These calculated values have been blurred a little, so none is exact

* α-quartz SiO2 [P3_221], Hf diffusing interstitially, q = +2: approximate HSE06 hybrid DFT (remark: The lowest form's or the saddle's largest moves, in the smaller cell and then in HSE06, add up to over 0.8 Å, so HSE06's value is less sure; At the highest saddle the closed shell isn't the lowest electronic state) migration barrier along [0 0 1] 1.54 eV
* monoclinic HfO2 [P2_1/c], pair made of Ta incorporated on the Hf sublattice and Mg incorporated on the Hf sublattice: approximate HSE06 hybrid DFT (3−/2−) triple acceptor level above the valence band 5.81 eV